ML-DFT-r2SCAN gives AlBe<sub>2</sub>O<sub>6</sub>Sb [R3, rhombohedral] a largest longitudinal g of 10 mV m/N.
ML-DFT-r2SCAN gives gamma-B<sub>3</sub>LaO<sub>6</sub> a largest longitudinal g of 22 mV m/N.